Surrogate-model predictions

Q: What does ML-estimated r2SCAN give for migration of the C_{O}–V_{O} pair in HfO2 in P21/c (monoclinic, 2+ charge state)?
A: The migration barrier is 2.38 eV.

Q: What does ML-predicted r2SCAN give for interstitial Fe (Fe_{i}) diffusion in Al2O3 in R-3c (corundum, 1+ charge state)?
A: The migration barrier is 2.63 eV.